{"formula": "tetragonal Li2Ni2C", "sg": "P4/mmm, tetragonal", "case": "(001) slab", "xc": "ML-r2SCAN", "r2SCAN-calculated hydrogen adsorption energy ΔE_H [eV]": -0.33}
{"formula": "tetragonal Hf2TiN3", "sg": "I4/mmm, tetragonal", "case": "(105) slab", "xc": "ML-RPBE", "E_ads(O) from RPBE [eV]": -1.34}
{"formula": "monoclinic Cr2Ni6Ru", "sg": "C2/m, monoclinic", "case": "(001) slab", "xc": "ML-r2SCAN", "r2SCAN-calculated nitrogen adsorption energy ΔE_N [eV]": -0.83}
{"formula": "tetragonal NaMn2N2", "sg": "I4/mmm, tetragonal", "case": "(211) slab", "xc": "an ML model of the study of adsorption in HSE06+D4 (starting from r2SCAN's structures)", "E_ads(H) from HSE06+D4 [eV]": -0.64}
{"formula": "monoclinic Ca2MnWO6", "sg": "P21/c, monoclinic", "case": "(10-2) slab", "xc": "an ML model of the study of adsorption in HSE06+D4 (starting from r2SCAN's structures)", "CO adsorption energy (HSE06+D4) [eV]": -0.62}
{"formula": "tetragonal Al2IrSe6", "sg": "P42/mnm, tetragonal", "case": "(110) slab", "xc": "an ML model of the study of adsorption in HSE06 (starting from r2SCAN's structures)", "fluorine adsorption energy calculated with the HSE06 hybrid functional [eV]": 0.03}
{"formula": "hexagonal YIr", "sg": "P63/mmc, hexagonal", "case": "(11-20) slab", "xc": "ML-r2SCAN", "DFT-r2SCAN CO adsorption energy [eV]": -2.56}
{"formula": "orthorhombic Hf2Zr4Ti3V6", "sg": "Pnma, orthorhombic", "case": "(001) slab", "xc": "an ML model of the study of adsorption in HSE06+D4 (starting from r2SCAN+rVV10's structures)", "CO adsorption energy (HSE06+D4) [eV]": -3.88}
{"formula": "orthorhombic Y3Mg2C", "sg": "Cmmm, orthorhombic", "case": "(010) slab", "xc": "ML-RPBE", "OH adsorption energy using the revised PBE functional of Hammer, Hansen and Nørskov [eV]": -2.19}
{"formula": "tetragonal Hf2Ag2O", "sg": "P4/mmm, tetragonal", "case": "(100) slab", "xc": "ML-RPBE", "E_ads(N) from RPBE [eV]": -2.12}
{"formula": "zinc-blende GeSn", "case": "(110) slab", "xc": "ML-RPBE", "E_ads(H) from RPBE [eV]": 0.02}
{"formula": "trigonal MgFe5Ge3", "sg": "P-31m, trigonal", "case": "(0001) slab", "xc": "ML-RPBE", "E_ads(H) from RPBE [eV]": -0.31}
{"formula": "triclinic Ba2Sr3Hf5O15", "sg": "P1, triclinic", "case": "(001) slab", "xc": "an ML model of the study of adsorption in HSE06 (starting from r2SCAN+rVV10's structures)", "oxygen adsorption energy calculated with the HSE06 hybrid functional [eV]": 2.28}
{"formula": "RuSb3", "sg": "R-3m", "case": "(0001) surface", "xc": "ML-r2SCAN", "DFT-r2SCAN OOH adsorption energy [eV]": 3.70}
{"formula": "tetragonal ScAu", "sg": "P4/nmm, tetragonal", "case": "(001) slab", "xc": "ML-RPBE", "E_ads(H) from RPBE [eV]": -0.07}
{"formula": "ScZrFeRh", "sg": "P4mm", "case": "(103) surface", "xc": "ML-RPBE", "OH adsorption energy using the revised PBE functional of Hammer, Hansen and Nørskov [eV]": -1.88}
{"formula": "D03 Ti3Nb", "case": "(110) slab", "xc": "an ML model of the study of adsorption in HSE06+D4 (starting from r2SCAN's structures)", "E_ads(F) from HSE06+D4 [eV]": -2.73}
{"formula": "Zn2P2S", "sg": "I-4m2", "case": "(100) surface", "xc": "ML-RPBE", "E_ads(H) from RPBE [eV]": 0.30}
{"formula": "tetragonal Li2InTlS4", "sg": "I-4, tetragonal", "case": "(110) slab", "xc": "ML-r2SCAN", "r2SCAN-calculated oxygen adsorption energy ΔE_O [eV]": 1.65}
{"formula": "hexagonal Os5Au3", "sg": "P63/mcm, hexagonal", "case": "(0001) slab", "xc": "ML-BEEF-vdW, on RPBE's structures", "O adsorption energy (BEEF-vdW) [eV]": 2.42}
{"formula": "rhombohedral FeGaO3 (gallium ferrite)", "sg": "R-3, rhombohedral", "case": "(0001) slab", "xc": "an ML model of the study of adsorption in HSE06+D4 (starting from r2SCAN's structures)", "E_ads(F) from HSE06+D4 [eV]": 1.02}
{"formula": "rhombohedral Al (aluminum)", "sg": "R-3m, rhombohedral", "case": "(01-18) slab", "xc": "ML-RPBE", "E_ads(H) from RPBE [eV]": 0.10}
{"formula": "cubic Ni3CuN", "sg": "Pm-3m, cubic", "case": "(100) slab", "xc": "ML-BEEF-vdW, on RPBE's structures", "H adsorption energy (BEEF-vdW) [eV]": -0.39}
{"formula": "RhGe", "sg": "Pnma", "case": "(011) surface", "xc": "an ML model of the study of adsorption in HSE06 (starting from r2SCAN's structures)", "HSE06 adsorption energy of H2O [eV]": -0.40}